Approximate values from a learned model for possibly hypothetical materials (not simulated directly)

Ca1 Ga1 H14 Rb2 Tc1 (P21/c, no. 14) / ML-DFT-r2SCAN (remark: without LO-TO splitting) / top zone-centre optical mode 2014 cm^-1
As2 Cs2 K1 Lu1 (P1, no. 1) / ML-r²SCAN+rVV10 (remark: without LO-TO splitting) / top zone-centre optical mode 207 cm^-1
Al4 Te9 Tl2 (P4/m, no. 83) / ML-DFT-r2SCAN (remark: without LO-TO splitting) / top zone-centre optical mode 365 cm^-1
Ag1 Ba1 O9 V3 (P212121, no. 19) / ML-DFT-r2SCAN (remark: without LO-TO splitting) / top zone-centre optical mode 988 cm^-1
Ca1 Mg1 O7 P2 (P-1, no. 2) / ML-r²SCAN+U (remark: without LO-TO splitting) / top zone-centre optical mode 1197 cm^-1
BaSn(BO3)2 (R-3c) / ML-DFT-r2SCAN (remark: without LO-TO splitting) / top zone-centre optical mode 1285 cm^-1
Fe2 Ga1 Nb2 Sb1 (I-42d, no. 122) / ML-DFT-r2SCAN (remark: without LO-TO splitting) / top zone-centre optical mode 297 cm^-1
Ge1 Se3 Sn2 (Immm, no. 71) / ML-r²SCAN+rVV10 (remark: without LO-TO splitting) / top zone-centre optical mode 157 cm^-1
Ba1 Bi2 O10 Po2 (Pnma, no. 62) / ML-DFT-r2SCAN (remark: without LO-TO splitting) / top zone-centre optical mode 657 cm^-1
AgSn2(VO4)3 (R-3) / ML-DFT-r2SCAN (remark: without LO-TO splitting) / top zone-centre optical mode 988 cm^-1
BaSc2Te4 (Pnma) / ML-r²SCAN+rVV10 (remark: without LO-TO splitting) / top zone-centre optical mode 247 cm^-1
AgRbICl (Cc) / ML-HSEsol (remark: without LO-TO splitting) / top zone-centre optical mode 204 cm^-1
Cr4 K3 O16 Rb1 Sr2 (R-3m, no. 166) / ML-DFT-r2SCAN (remark: without LO-TO splitting) / top zone-centre optical mode 976 cm^-1
Co6 F27 La2 Lu1 (C2, no. 5) / ML-r²SCAN+U (remark: without LO-TO splitting) / top zone-centre optical mode 638 cm^-1
RbGdHfO4 (P-1) / ML-r²SCANh (remark: without LO-TO splitting) / top zone-centre optical mode 727 cm^-1
Cl1 Mg2 O4 V1 (Pbcm, no. 57) / ML-DFT-r2SCAN (remark: without LO-TO splitting) / top zone-centre optical mode 947 cm^-1